Surrogate-model predictions (not first-principles results)

| crystal | space group | case | functional | result |
|---|---|---|---|---|
| CuHNi₃ | Pm3̄m | - | ML-r2SCAN | N(EF) 0.77 per eV per atom |
| MnSe₄TaZr | C2/m | - | ML-r2SCAN | lateral contraction ratio ν 0.273 |
| Br₄CsKMg | P2₁/m | - | ML-r²SCAN+rVV10 | predicted smallest direct band-gap energy Eg,dir 4.78 eV |
| Al₃Ga₅Ge₃Os₅Ta₃ | R3m | - | ML-r2SCAN | Young's modulus E 244 GPa |
| Ca₂Nb₂O₇ | C2/m | for T = 300 K | ML-r2SCAN | tunnelling contribution as a percentage of thermal conductivity 7.6 |
| BaCaCrO₆V | Pmc2₁ | - | ML-PBEsol | largest local moment 1.97 Bohr magnetons |
| P63mc GaN(0001)A on Fm-3m Rh2P(100), fit 3 | - | - | ML-r²SCAN+rVV10 | minimum interfacial distance 2.01 Å |
| AgAl₂Fe₃MnW | R3m | - | ML-HSE06 | predicted band gap including spin-orbit coupling 0.06 eV |
| EuGeNi | P2₁/c | - | ML-r2SCAN | Young's modulus E 73 GPa |
| Au₂BaInSe₄ | I222 | - | ML-r²SCAN+rVV10 | interband ε2 at 3 eV 5.36 |
| Ag₂Cl₅Cs₃ | Pnma | - | ML-r²SCAN+rVV10 | hole density-of-states effective mass 8.3 m0 |
| Mg5Mn30Zn2Ga3 | Pm | - | ML-r2SCAN | 650 nm reflectance 54.3 % |
| Be₂Ga₆Ir₇Pt | C2/c | - | ML-r2SCAN | worst-axis ρ0λ 24.6 ×10⁻¹⁶ Ω m² |
| Ba3La2AgTe9Au3 | P-1 | - | ML-r²SCAN+rVV10 | Young's modulus E 46.3 GPa |
| ErGe₂V₂ | I4/mmm | - | ML-r2SCAN | visible light transmittance of a 10 nm film 21.8 % |
| In₂MgO₆Ti | R3 | for T = 300 K | ML-r2SCAN | phonon frequency below which 50% of the heat is carried 61.0 1/cm |